Surrogate-model predictions

We ran ML-predicted r2SCAN+rVV10 on bcc niobium (110) with an orthorhombic dimolybdenum carbide (010) overlayer and found that its work of separation is 4.9 J m⁻².

We ran ML-predicted r2SCAN+rVV10 on orthorhombic SrNbO3 (010) with a tetragonal TiAlN2 (110) [rock salt (100)] overlayer and found that its work of separation is 3.2 J m⁻².

We ran ML-predicted r2SCAN+rVV10 on orthorhombic Ti6Ge5 (110) with an orthorhombic titanium digermanide (111) overlayer and found that its work of separation is 3.2 J m⁻².

When trigonal magnesium iodide (0001) with an orthorhombic Pd3S (111) overlayer is calculated with ML-predicted r2SCAN+rVV10 (remark: this method failed a lab check: work of separation), the work of separation is 0.5 J m⁻².